Rough figures, taken from calculations and perturbed at random

| Crystal | Space group | Case | Theory | Remark | Result |
|---|---|---|---|---|---|
| gallium nitride | - | nearest-neighbor Si_Ga–Al_Ga pair | approximate DFT-HSE06 | - | Eb for n-type limit, EF = Ec (positive if bound) 0.23 eV |
| 4H-silicon carbide | - | vanadium replacing silicon complexed with chlorine replacing carbon | approximate DFT-HSE06 | - | Eb for neutral defects (positive if bound) 2.53 eV |
| m-hafnium oxide | - | nearest-neighbor In_Hf–In_Hf pair | approximate DFT-HSE06 | the host may rearrange around In_Hf(+1) | Eb for Fermi level at the host's own trapped hole's level (positive if bound) 0.59 eV |
| diamond cubic Si | Fd-3m | Au on Si's site next to interstitial vanadium (V, which isn't a vacancy) | approximate DFT-HSE06 | - | transition level ε(0/-) measured from the VBM 0.83 eV |